crystal, space group, functional, bulk modulus −V(∂P/∂V) [GPa]
Y6Nb10Co3Si6Ge8, P2/c, ML-r2SCAN, 139
hexagonal NaC6, "P6/mmm, #191", ML-r2SCAN, 100
orthorhombic Ta5Sr5O17, "Pnnm, #58", ML-r2SCAN, 137
hexagonal Ga2Hf6B, "P-62m, #189", ML-r2SCAN, 131
Ir7Sn4P3, P63/m, ML-r2SCAN, 195
tetragonal Pt12Co2AlMg4, "P4/mmm, #123", ML-r2SCAN, 192
hexagonal SnInSiN3, "P6_3, #173", ML-r²SCAN+rVV10, 65
hexagonal Re2BaSi9, "P6/mmm, #191", ML-r2SCAN, 125
orthorhombic YLaTeS2, "Immm, #71", ML-r²SCAN+rVV10, 50
La3BeC3, Cmcm, ML-r2SCAN, 77
monoclinic ZnBi3O7, "Pm, #6", ML-r²SCAN+U, 83
Ni2AlSi, P4/mmm, ML-r2SCAN, 191
ZrRh4Al, Cmmm, ML-r2SCAN, 212
cubic Ti2Si3Pd15Ru, "F-43m, #216", ML-r2SCAN, 192
tetragonal AlPt6Mn, "P4/mmm, #123", ML-r2SCAN, 236
monoclinic Ti2Er10N3O10, "P2/m, #10", ML-r2SCAN, 171
orthorhombic CaTe2SbN, "Cmcm, #63", ML-r2SCAN, 37
Mg2ScTa3Al48B24, P4/mmm, ML-r2SCAN, 133
tetragonal CrFeCu2Se4, "I-42m, #121", ML-r2SCAN, 62
orthorhombic MoSrN2, "Cmce, #64", ML-r2SCAN, 119
SrCN2, C2/m, ML-r2SCAN, 55
Cd2Ga2Se5, P21, ML-r²SCAN+rVV10, 38
cubic ZnHf7, "Fm-3m, #225", ML-r2SCAN, 106
monoclinic Ti4MgS8, "C2/m, #12", ML-r2SCAN, 47